Estimates, from a fitted model

Each compound, then its ML-estimated electron affinity [electron volts]
SrIn2Cu2SnS7 = 3.97
RbCaIn2SbP2 = 2.54
Ga3TeBr9Cl4 = 3.89
Ge0.94Si0.06O2 = 5.30
BaRb3Cl5 = 0.32